Surrogate-model predictions

Task: estimate the ML-predicted r²SCAN+rVV10 result for tetragonal MgF₂ (100) on top of tetragonal PbTiO₃ (100).
Answer: interfacial work of separation 0.69 J m-2

Q: What does ML-predicted r²SCAN+rVV10 give for cubic TbHg (100) on top of tetragonal In (110)?
A: The interfacial work of separation is 2.24 J m-2.

Q: What does ML-predicted r²SCAN+rVV10 give for cubic SrPd₂ (100) on top of hexagonal MoSe₂ (0001) (remark: this method failed a lab check: work of separation)?
A: The interfacial work of separation is 1.08 J m-2.

Task: estimate the ML-predicted r²SCAN+rVV10 result for Pnma SnS(100) on F-43m InSb(110).
Answer: interfacial work of separation 0.27 J m-2

Task: estimate the ML-predicted r²SCAN+rVV10 result for tetragonal InBi (001) on top of W (110) [Pm-3n].
Answer: interfacial work of separation 2.65 J m-2

Q: What does ML-predicted r²SCAN+rVV10 give for cubic Ir (100) on top of tetragonal MgGeAs₂ (110) (remark: this method failed a lab check: work of separation)?
A: The interfacial work of separation is 3.84 J m-2.

Q: What does ML-predicted r²SCAN+rVV10 give for cubic TmAu (100) on top of TiO₂ (101) [I4₁/amd] (remark: this method failed a lab check: work of separation)?
A: The interfacial work of separation is 2.54 J m-2.

Q: What does ML-predicted r²SCAN+rVV10 give for Cmcm ScSi(010) on F-43m CuBr(110) (remark: this method failed a lab check: work of separation)?
A: The interfacial work of separation is 1.42 J m-2.

Task: estimate the ML-predicted r²SCAN+rVV10 result for Fm-3m Al(111) on Pnma TiSi(210).
Answer: interfacial work of separation 2.08 J m-2

Q: What does ML-predicted r²SCAN+rVV10 give for cubic Cu (110) on top of hexagonal CuI (10-10) (remark: this method failed a lab check: work of separation)?
A: The interfacial work of separation is 1.28 J m-2.

Q: What does ML-predicted r²SCAN+rVV10 give for P43212 Cu2S(100) on P-4m2 InGaP2(100) [zincblende (110)]?
A: The interfacial work of separation is 0.75 J m-2.

Q: What does ML-predicted r²SCAN+rVV10 give for I4/mmm WSi2(001) on Cmc21 WP2(021)?
A: The interfacial work of separation is 2.24 J m-2.

Task: estimate the ML-predicted r²SCAN+rVV10 result for monoclinic MoO₂ (100) on top of tetragonal ZrH₂ (112).
Answer: interfacial work of separation 2.53 J m-2

Q: What does ML-predicted r²SCAN+rVV10 give for P63/mmc Re(10-10) on Cmce Ga(001)?
A: The interfacial work of separation is 3.51 J m-2.

Task: estimate the ML-predicted r²SCAN+rVV10 result for cubic V₃Sn (110) on top of cubic Au (110).
Answer: interfacial work of separation 4.45 J m-2

Task: estimate the ML-predicted r²SCAN+rVV10 result for I4/mcm Ta2Si(112) on P3121 GaPO4(0001) (remark: this method failed a lab check: work of separation).
Answer: interfacial work of separation 3.25 J m-2